Values estimated by a neural network for real and hypothetical materials:

Calculations on a-Ge22Se48S30 with ML-r2SCAN with HSE06's shift (remark: a learned potential made the glass; this method failed a lab check) yield an estimated Tauc gap of 1.95 eV. Calculations on amorphous 71.8HfO2-10.5La2O3-17.7SiO2 (mol%) with ML-r2SCAN with HSE06's shift (remark: a learned potential made the glass; this method failed a lab check) yield an estimated Tauc gap of 5.69 eV. With ML-r2SCAN with HSE06's shift, we obtain for a-Al0.89Ba0.11O1.069N0.251 (remark: a learned potential made the glass; this method failed a lab check) an estimated Tauc gap of 4.77 eV. With ML-r2SCAN with HSE06's shift, we obtain for amorphous 87Nb2O5-13Li2O (mol%) (remark: a learned potential made the glass; this method failed a lab check) an estimated Tauc gap of 4.17 eV.